Within ML-r²SCAN with HSE06 band edges, La<sub>3</sub>In/6H-SiC (000-1) (remark: this method failed a lab check) is found to have a Schottky barrier Φ<sub>n</sub> of 1.88 eV.
BaC<sub>2</sub>Cl<sub>2</sub> [P-3m1, trigonal] was studied in ML-r²SCAN+D4, where its E<sub>f</sub> equals -1.53 eV/atom.